Predictions of a model fitted to DFT for materials that may not exist (not calculations).

We ran ML-DFT (r2SCAN) on SrGe$_4$F$_{12}$ in Im-3 and found that its formation energy per atom is -2.64 eV per atom.

When amorphous Ge$_{0.25}$As$_{0.18}$Se$_{0.45}$S$_{0.12}$ is calculated with ML-hybrid DFT (HSE06) (remark: a learned potential made the glass), the predicted electronic band gap ignoring tail states is 2.18 eV.

We ran ML-r2SCAN with HSE06 band edges on an O monovacancy (VO) in Y$_2$O$_2$S in P-3m1 (remark: further charges may be stable) and found that its charge-state transition level (0/1+) referenced to the VBM is 2.90 eV.

When Mg$_8$Nb$_7$O$_{24}$ (0001) in P-3m1 is calculated with ML-DFT (r2SCAN), the E$_{vac}$ − E$_F$ is 3.30 eV.

We ran ML-DFT (r2SCAN) on amorphous Hf$_{0.87}$Ga$_{0.13}$O$_{1.94}$ (remark: a learned potential made the glass) and found that its static dielectric constant ε$_0$ is 18.2.

We ran ML-RPBE on the (10-14) surface of Ru3Pt2 in P63/mmc and found that its nitrogen adsorption energy calculated with the RPBE functional is -0.79 eV.

When barite-type BaBeF$_4$ is calculated with ML-DFT (r2SCAN) (remark: without LO-TO splitting), the ω$_{max}$(Γ) is 914 cm⁻¹.

We ran ML-r2SCAN with HSE06's shift on amorphous Sn70Si17Ga7Hf6 oxide (remark: a learned potential made the glass; this method failed a lab check) and found that its predicted optical band gap (Tauc) is 2.81 eV.

When SrRh (0001) in R-3m is calculated with ML-DFT (r2SCAN), the E$_{vac}$ − E$_F$ is 2.69 eV.

We ran ML-DFT (r2SCAN) on Ti$_3$Re$_2$OsC$_4$ in P6$_3$/mmc and found that its bulk elastic modulus is 326 GPa.

We ran ML-DFT (r2SCAN) on a stack with a mixed oxide of praseodymium (75%) and scandium (25%) between amorphous SiO$_2$ and amorphous HfO$_2$ (remark: a learned potential made the glass; this method failed a lab check; the HfO2 is largely crystalline) and found that its ΔVt is -0.518 V.

When Zr$_2$Si$_7$SnIr$_2$Ru$_2$ in P4/mbm is calculated with ML-DFT (r2SCAN), the formation energy per atom is -0.66 eV per atom.

We ran ML-DFT (r2SCAN) on a single scandium impurity atom in Zr in P6$_3$/mmc and found that its solution energy relative to the elemental solute is -0.02 eV.

When a Mn$_5$Si$_3$/ZnO(000-1) stack is calculated with ML-r2SCAN with HSE06 band edges (remark: this method failed a lab check), the Schottky barrier height for electrons is -0.20 eV.

When Al$_5$Cu$_3$ in P1 is calculated with ML-DFT (r2SCAN), the predicted bandgap energy is 0.00 eV.

When GaAs/Si0.875Ge0.125 on Ge(001) is calculated with ML-HSE06 + SOC (remark: this method failed a lab check), the conduction-band edge of Si$_{0.875}$Ge$_{0.125}$ above that of GaAs is -0.61 eV.